None of the values below was calculated or measured; each is a machine-learned estimate of what the named method would yield. Some random noise has been added.

In surrogate HSE06, the defect-pair binding energy (all species neutral, positive for attraction) associated with a single Cl atom replacing Ge and a single Mn interstitial side by side in Ge (Fd-3m) is 2.05 eV.
For the binding energy (neutral pair relative to its separate neutral parts, positive if bound) of an interstitial Nb atom and the Li interstitial side by side in germanium, surrogate HSE06 yields about 1.0 eV.
If you need the trap binding energy (last interstitial only, all species neutral, positive if trapped) for a complex of one vacancy and four Al on adjoining lattice sites in silicon with the C_i defect attached, surrogate HSE06 gives 4.8 eV.
[surrogate HSE06] The pair stabilization energy (energy saved by combining two neutral defects into a neutral complex) for the nearest-neighbour pair of Ru occupying one Si site and Co on the Si sublattice in SiGe, ordered as zinc blende (the real alloy is random) is 0.1 eV.
What does surrogate HSE06 give for the binding energy (neutral pair relative to its separate neutral parts, positive if bound) of the first-neighbour pair formed by Au occupying one Si site and the Ru-on-Ge substitution in SiGe? about 0.5 eV.
Property: capture energy (drop in energy on adding one neutral interstitial to the neutral cluster); system: the Al_i defect added to a vacancy decorated with one Te on adjacent substitutional sites in Si (Fd-3m); surrogate HSE06 value: 5.2 eV.
